# Output of a DFT surrogate for possibly hypothetical materials

With ML-r2SCANh, we obtain for Lu6La5SbO18 (space group P1) a predicted band gap Eg of 4.04 eV.

Calculations on amorphous Se-As-Ge (13 at.% As and 10 at.% Ge, balance Se) with ML-r2SCAN+D3 (remark: a learned potential made the glass) yield a predicted Eg excluding tail states of 1.71 eV.

With ML-DFT (r2SCAN), we obtain for amorphous Hf79Mg17Nb4 oxide (remark: a learned potential made the glass) a total dielectric constant (electronic + ionic) of 18.8.

Calculations on SrHgS2 (space group R-3m) with ML-r2SCAN+rVV10 yield a bulk modulus of 34.0 GPa.